Estimated by a model fitted to DFT

## ferroelectric orthorhombic HfO₂, defect pair of a Te-for-O substitution and a Be interstitial defect
ML-estimated HSE06 results
binding energy (isolated defects minus complex) for (Te_{O}–Beᵢ)⁺⁴ formed from Te_{O}⁺² + Beᵢ⁺²: -0.23 eV